At the ML-r2SCAN+rVV10 level, MnCo3O8 [R-3] shows a bulk modulus K of 130 GPa.

At the ML-r2SCAN level, Sb3Te [P4/nmm] shows a bulk modulus K of 51 GPa.